Ba2Ca4Sn2Bi4TeS (P-1) by ML-r2SCAN and r2SCAN+rVV10 => low-frequency dielectric constant 23.1
NbMnYCaO$_{6}$ (Pc) by ML-DFT-r2SCAN => low-frequency dielectric constant 28.1
MgAg$_{2}$GeTeS$_{3}$ (P1) by ML-DFT-r2SCAN => low-frequency dielectric constant 9.4
Pa$_{2}$Rb$_{6}$B$_{6}$S$_{27}$ (C2/c) by ML-r2SCAN and r2SCAN+rVV10 => low-frequency dielectric constant 7.5
La$_{4}$NO$_{3}$Cl$_{3}$ (P6$_{3}$mc) by ML-DFT-r2SCAN => low-frequency dielectric constant 17.2
NiMoO4 (C2/m) by ML-r2SCAN0 => low-frequency dielectric constant 8.9
LiZnInS3 (Cc) by ML-DFT-r2SCAN => low-frequency dielectric constant 8.2
VZr$_{15}$Se$_{32}$ (P1) by ML-r2SCAN+U and HSE06 => low-frequency dielectric constant 26.1
Mg$_{3}$Ca$_{8}$Se$_{8}$S$_{2}$O$_{2}$ (Imma) by ML-r2SCAN and r2SCAN+rVV10 => low-frequency dielectric constant 13.1
TlCdC$_{3}$O$_{6}$ (R3) by ML-DFT-r2SCAN => low-frequency dielectric constant 9.2
SnAlAgSe$_{4}$ (P$\bar{1}$) by ML-r2SCAN and r2SCAN+rVV10 => low-frequency dielectric constant 9.5
K5CaTaP4 (Cc) by ML-DFT-r2SCAN => low-frequency dielectric constant 9.6